Surrogate-model predictions

ML-HSE06 run on polar orthorhombic HfO2, substitutional Li on the Hf sublattice next to N substituting for O finished: stabilization energy of the pair in Li_Hf(-1) + N_O(+3) → Li_Hf–N_O(+2) = 3.94 eV